Machine-learning estimates, not calculations

compound; symmetry; system; functional; remark; result
4H-SiC; -; Sc_Si-Fe_i pair; ML-estimated HSE06; -; binding energy (positive if they attract) (between neutral defects) 2.65 eV
polar orthorhombic HfO2; Pca21; single O vacancy directly beside Si substituting for O; ML-estimated HSE06; -; binding energy with the Fermi level at the host's own trapped hole's level -1.81 eV
zinc-blende GaP; -; Ta in interstitial configuration with charge +3; surrogate r2SCAN; -; activation energy for migration 1.75 eV
rutile SnO2; P42/mnm; As substituting for Sn next to a Si atom occupying a Sn site; ML-predicted HSE06; -; binding energy (positive if they attract) (As_Sn(+1) + Si_Sn(+1) → As_Sn–Si_Sn(+2)) 0.06 eV
alpha-quartz SiO2; -; complex of Na at a Si site and a Sn_Si substitution; ML-estimated HSE06; shallow levels aren't counted; 0/-1 level, VBM-referenced 1.84 eV
diamond cubic Si; Fd-3m; complex of Bi at a site normally held by Si and one Na atom in an interstitial position at nearest-neighbour separation; ML-predicted HSE06; shallow levels aren't counted; +1/0 transition level relative to the CBM (downward) 0.19 eV
CuAu-I ordered InGaAs2; P-4m2; nearest-neighbor pair of Ti in place of one Ga atom and Al substituting for In, an ordered alloy; surrogate HSE06; -; fixed-charge binding energy for Al_In(0) + Ti_Ga(+1) → Al_In–Ti_Ga(+1) -0.05 eV
wurtzite BeO; -; F-on-O substitution directly beside the N_O substitutional defect; ML-HSE06; -; binding energy when E_F lies at mid-gap 0.99 eV
θ-Al2O3; -; one Ga atom in place of a host O atom immediately neighbouring a single Ge atom replacing Al; ML-estimated HSE06; -; binding energy (Fermi level at the valence band's top) -2.02 eV
hexagonal La2O3; -; Cd substituting for La paired with Ge at a La site; ML-predicted HSE06; shallow levels aren't counted; charge transition level (-2/-4) below the conduction band minimum 0.73 eV
CaF2; Fm-3m; first-neighbour pair formed by C occupying one Ca site and F at a site normally held by Ca; surrogate HSE06; -; defect-pair binding energy for C_Ca(0) + F_Ca(-2) → C_Ca–F_Ca(-2) 2.53 eV
zircon (ZrSiO4); -; Ga_Si-La_Zr pair; surrogate HSE06; -; equilibrium binding energy at mid-gap -0.37 eV
wurtzite GaN; -; 1NN complex of one Si atom in place of a host N atom with an interstitial Co atom; ML-estimated HSE06; shallow levels aren't counted; distance of the +2/+1 level below the conduction band 1.86 eV
cuprite Cu2O; -; nearest-neighbour configuration of Zr occupying one Cu site and the Ge-on-Cu substitution; ML-HSE06; -; binding energy at E_F = the valence band's top -0.34 eV
wurtzite AlN; -; Ag_Al substitutional defect with substitutional Ti on the Al site as its nearest neighbour; ML-estimated HSE06; shallow levels aren't counted; thermodynamic charge transition level (0/-1) from the valence band 1.7 eV
alpha-Ge; -; interstitial C next to interstitial N; estimated HSE06; -; binding energy (attraction positive) for C_i(0) + N_i(-1) → C_i–N_i(-1) 2.51 eV
InGaZnO4; P2/m; substitutional Zn on the Ga site immediately neighbouring Be at a site normally held by Zn, an ordered alloy; ML-estimated HSE06; shallow levels aren't counted; (+1/0) level measured from the valence band maximum 0.31 eV
cubic diamond (C); -; nearest-neighbor pair of Te in place of one C atom and Cl on the C site; estimated HSE06; -; pair binding energy for a Fermi level at mid-gap 2.33 eV
zinc-blende ZnS; -; complex of a gallium atom occupying a zinc site and a sulfur vacancy; ML-predicted HSE06; shallow levels aren't counted; 0/-1 level relative to the VBM 2.75 eV
zinc-blende InP; -; Al_int [+3]; ML-r2SCAN; -; migration barrier 1.47 eV
monoclinic ZrO2; P21/c; Nb-on-Zr substitution paired with B on the Zr sublattice at nearest-neighbour distance; ML-HSE06; shallow levels aren't counted; (+2/+1) level measured from the valence band maximum 0.57 eV
zinc-blende ZnTe; -; +4 state of Ru_int; ML-HSE06; -; hopping barrier for long-range diffusion 1.49 eV
bixbyite Y2O3; -; 1NN complex of Li at a site normally held by Y with S substituting for O; ML-estimated HSE06; -; fixed-charge binding energy (q = 0) 2.78 eV
bixbyite In2O3; -; interstitially diffusing N [-1]; ML-estimated r2SCAN; -; migration barrier 1.84 eV
rutile TiO2; P42/mnm; Fe at a site normally held by Ti next to Si on the Ti sublattice; ML-HSE06; -; fixed-charge binding energy (q = 0) 0.1 eV
β-Ga2O3; C2/m; first-neighbour pair formed by the C interstitial and the O vacancy; estimated HSE06; -; binding energy with pair and constituents neutral 1.09 eV
wurtzite ZnO; -; Nb_Zn-Sc_Zn complex; ML-HSE06; shallow levels aren't counted; E(+4/+3) − E_VBM 1.08 eV
rock-salt MgO; -; complex of one F atom in place of a host O atom and a vacancy on the Mg sublattice at nearest-neighbour separation; surrogate HSE06; shallow levels aren't counted; thermodynamic 0/-1 level above the valence band 0.72 eV
Si2N2O; Cmc21; mobile interstitial W in the 0 charge state, orthorhombic; ML-estimated r2SCAN; -; activation energy for migration 1.05 eV
bulk 2H-MoS2; -; 1NN complex of Ca occupying one Mo site with Cu occupying one Mo site; ML-predicted HSE06; -; complex binding energy with E_F at mid-gap 0.64 eV
bulk 2H-WSe2; -; As at a site normally held by Se as a nearest neighbour of Nb substituting for W; ML-predicted HSE06; shallow levels aren't counted; E_C − ε(-1/-2) 0.66 eV